Surrogate-model predictions

1. diamond cubic Si (Fd-3m), single Be interstitial and Bi at a site normally held by Si on neighbouring sites: ML-predicted HSE06 binding energy (positive if they attract) (between neutral defects) 0.46 eV
2. 4H-SiC, nearest-neighbour pair of one C atom in an interstitial position and the Fe_Si substitutional defect: surrogate HSE06 (remark: shallow levels aren't counted) CBM-referenced depth of ε(+1/0) 2.05 eV
3. β-Si3N4, As_Si-La_Si complex: estimated HSE06 binding energy of the neutral pair 3.74 eV
4. wurtzite GaN, La_Ga substitution paired with a Sc atom occupying a Ga site: ML-HSE06 binding energy at E_F = mid-gap 0.03 eV
5. ZB GaAs, substitutional Ga on the As sublattice next to Li in place of one Ga atom: estimated HSE06 energy released by the reaction Ga_As(+1) + Li_Ga(-1) → Ga_As–Li_Ga(0) 1.43 eV
6. ZrO2 (P21/c), 0 state of the interstitial C atom, monoclinic: ML-HSE06 migration barrier 2 eV
7. SnO2, Fe atom at an interstitial site [+3], rutile: estimated r2SCAN kinetic barrier to long-range diffusion 0.55 eV
8. La2O3 (P-3m1), interstitial As atom in the +5 charge state, hexagonal: ML-predicted r2SCAN diffusion barrier 2.02 eV
9. InGaZnO4 (P2/m), 1NN complex of Ta occupying one Zn site with substitutional Ti on the In site, an ordered alloy: ML-predicted HSE06 defect-pair binding energy for Ta_Zn(+3) + Ti_In(+1) → Ta_Zn–Ti_In(+4) -0.61 eV
10. germanium, Ti(i)(+3): ML-predicted r2SCAN kinetic barrier to long-range diffusion 1.15 eV
11. HfZrO4 (Pc), interstitial Re in charge state +1, ordered ferroelectric: ML-estimated r2SCAN energy barrier for diffusion (excluding formation) 2.23 eV
12. wurtzite ZnO, Na at a Zn site next to P at an O site: ML-estimated HSE06 energy gain upon Na_Zn(-1) + P_O(+3) + 4 h⁺ → Na_Zn–P_O(+6) 4.45 eV
13. Sc2O3, Zr interstitial in charge state +4, bixbyite: estimated r2SCAN activation energy for migration 2.29 eV
14. β-Ga2O3, W at a Ga site beside a Li_Ga substitution: ML-HSE06 Fermi-level-dependent binding energy at the conduction band's bottom 0.4 eV
15. cubic BAs, Cl_As-C_i pair: estimated HSE06 (remark: shallow levels aren't counted) transition level above valence band (+2/+1) 0.55 eV
16. CuAu-I ordered InGaAs2, C on As's site next to P on In's site, an ordered alloy: estimated HSE06 pair binding energy for a Fermi level at the valence band's top 0.65 eV
17. orthorhombic Si2N2O, Ge on the Si site beside a C_Si substitution: ML-estimated HSE06 binding energy (attraction positive) for C_Si(0) + Ge_Si(0) → C_Si–Ge_Si(0) 0.26 eV
18. bixbyite In2O3, P_O-V_In complex: estimated HSE06 (remark: shallow levels aren't counted) transition level below conduction band (+1/0) 0.14 eV
19. bulk 2H-MoS2, Al atom occupying a Mo site paired with a Li atom at an interstitial site: ML-estimated HSE06 pair binding energy for a Fermi level at the conduction band's bottom 1.42 eV
20. alpha-quartz GeO2, first-neighbour pair formed by substitutional Y on the Ge site and P occupying one O site: estimated HSE06 (remark: shallow levels aren't counted) ε(0/-1) referenced to the valence band edge 3.79 eV
21. bromellite (BeO), Ag on the Be sublattice paired with the K_i defect at nearest-neighbour distance: ML-HSE06 (remark: shallow levels aren't counted) position of the +1/0 level above the VBM 1.93 eV
22. HfO2 (Pca21), Nb_Hf-V_Hf complex: estimated HSE06 pair binding energy at total charge -3 1.15 eV
23. NiSi (Pnma), S migration by the vacancy mechanism, orthorhombic, on Ni's site, paired with a vacancy of Ni: ML-estimated r2SCAN migration energy 2.09 eV
24. rhombohedral LaAlO3, mobile interstitial Cr in the 0 charge state: ML-estimated r2SCAN rate-limiting migration barrier 1.26 eV